Machine-learning estimates for known or invented materials (not first-principles results).

When a trigonal Al3 Ge1 Li1 Sb2(0001) slab in P3m1, #156 is calculated with ML-DFT (r2SCAN), the specific surface energy is 0.37 J m-2.
We ran ML-DFT (r2SCAN) on the (111) surface of YTi2Nb in P4/mmm and found that its specific surface energy is 1.46 J m-2.
We ran ML-DFT (r2SCAN) on a hexagonal Be3 Se2 Te1(11-20) slab in P6_3/mmc, #194 and found that its specific surface energy is 0.25 J m-2.
We ran ML-DFT (r2SCAN) on a tetragonal Ga1 Zr8(100) slab in I4/mmm, #139 and found that its specific surface energy is 1.72 J m-2.
When the (100) surface of CaZnTe2 in I-42d is calculated with ML-DFT (r2SCAN), the specific surface energy is 0.29 J m-2.
When the (110) surface of GdBiCl4 in C2/c is calculated with ML-DFT (r2SCAN), the specific surface energy is 0.09 J m-2.
We ran ML-DFT (r2SCAN) on a monoclinic Rh1 Sn1 Sr1(102) slab in P2_1/c, #14 and found that its specific surface energy is 0.80 J m-2.
When the (100) surface of Ca2SeS in P4/mmm is calculated with ML-r2SCAN+rVV10, the specific surface energy is 0.68 J m-2.
When the (101) surface of BaSr2Cu3B3S12 in P42/mnm is calculated with ML-r2SCAN+rVV10, the specific surface energy is 0.46 J m-2.
We ran ML-DFT (r2SCAN) on an orthorhombic Ge2 Sc3(110) slab in Pmma, #51 and found that its specific surface energy is 1.39 J m-2.
When an orthorhombic Au2 O5 Ru1(010) slab in Cmmm, #65 is calculated with ML-DFT (r2SCAN), the specific surface energy is 0.30 J m-2.
We ran ML-DFT (r2SCAN) on the (01-15) surface of Ba6Rh5O15 in R32 and found that its specific surface energy is 1.00 J m-2.
When an orthorhombic Ge4 Ir7 La2 Mn1(011) slab in Fmmm, #69 is calculated with ML-DFT (r2SCAN), the specific surface energy is 1.66 J m-2.
When the (110) surface of Ti2Pd3 in Cmcm is calculated with ML-DFT (r2SCAN), the specific surface energy is 1.81 J m-2.
We ran ML-DFT (r2SCAN) on a tetragonal Ag1 Be2 Hf2(211) slab in P4/mbm, #127 and found that its specific surface energy is 2.21 J m-2.
When the (101) surface of ThAu2Sn in I4/mmm is calculated with ML-DFT (r2SCAN), the specific surface energy is 0.89 J m-2.